Estimates for ideal, clean interfaces

{"formula": "cubic CdS(110)/trigonal SiO2(10-11)", "xc": "ML-predicted r2SCAN+rVV10", "work of separation [J/m²]": 1.4}
{"formula": "CsAu(110)/BaSnO3(100)", "xc": "ML-predicted r2SCAN+rVV10", "work of separation [J/m²]": 1}
{"formula": "LaCuO3(01-12)/Rh(100)", "xc": "ML-predicted r2SCAN+rVV10", "work of separation [J/m²]": 3.8}
{"formula": "LaZn5(10-10)/Cr5B3(001)", "xc": "ML-predicted r2SCAN+rVV10", "work of separation [J/m²]": 3.8}
{"formula": "P-6m2 MoP(0001) on P3121 IrGe4(0001)", "xc": "ML-predicted r2SCAN+rVV10", "work of separation [J/m²]": 4}
{"formula": "MgAg(100)/MgF2(100)", "xc": "ML-predicted r2SCAN+rVV10", "remark": "this method failed a lab check: work of separation", "work of separation [J/m²]": 0.5}
{"formula": "TiAl(101)/Zr2InN(0001)", "xc": "ML-predicted r2SCAN+rVV10", "work of separation [J/m²]": 3.8}
{"formula": "Pa-3 CoS2(100) on Fm-3m Pt(100)", "xc": "ML-predicted r2SCAN+rVV10", "work of separation [J/m²]": 2.5}
{"formula": "Sc3InN(100)/Nb2AlC(10-10)", "xc": "ML-predicted r2SCAN+rVV10", "work of separation [J/m²]": 2.2}
{"formula": "CaMg2Sb2(0001)/CuAlSe2(110)", "xc": "ML-predicted r2SCAN+rVV10", "work of separation [J/m²]": 0.7}
{"formula": "Fm-3m TaC(100) on P4/mmm TaRu(101)", "xc": "ML-predicted r2SCAN+rVV10", "work of separation [J/m²]": 3.6}
{"formula": "SiC(110) [F-43m]/BaAgP(10-10)", "xc": "ML-predicted r2SCAN+rVV10", "work of separation [J/m²]": 1.3}